Estimates, from a fitted model

For each compound: ML-estimated band-gap energy [eV]; ML-estimated thermal expansion coefficient [10⁻⁶ K⁻¹]; ML-estimated Debye temperature [kelvin]
CsI₀.₄Br₀.₆O₂F₂, 4.16 44.6 156
B1 Se4 Sr1 Y1, 2.45 13.1 227
Rb2ZrTeO6, 3.69 8.8 527
Bi0.3Sb1.7Se2.73S0.27, 1.03 17.7 177
H2ScCl2N (Pnma), 4.53 19.0 281
Br2 S1 Sn2, 2.11 23.0 160
Ca₀.₇Mg₀.₃GdNaSe₃ (Cmcm, orthorhombic), 2.90 17.2 235
La₀.₉Pr₀.₁P₃O₉, 8.00 9.2 405
La1 O4 Rb1 Si1, 6.75 13.4 385
Cd0.96La0.04O, 2.67 13.3 334
Ta₀.₈Sc₀.₂N₃, 2.25 6.5 406
NaInSnSe4, 2.01 14.5 152
Cd₀.₉₅Bi₀.₀₅O, 2.59 13.8 325
Br24 Cs6 Si3 Y2, 4.44 37.8 117
BaLaCl5, 6.81 23.4 227
Br8 Cd3 Cs2, 3.95 29.9 122